{"compound": "Ti6PtRh2", "space_group": "#189", "method": "ML-r2SCAN meta-GGA", "cohesive energy [eV/atom]": 5.60}